Estimates, from a fitted model

# ML-estimated static dielectric constant ε_s
ScMoN3 (scandium molybdenum nitride): 22.7
ZnNi2Sb4O9: 10.5
PbSn0.66Zr0.34O3: 237
Pr2Ti2Te2O5: 32.6
CsBiS2O8: 16.4
ScFe1.6Mn0.4NbO6 [R3]: 20.8
LaTaPd2O6 (lanthanum tantalum palladium oxide): 20.6
EuTa4O11 [P6322]: 36.0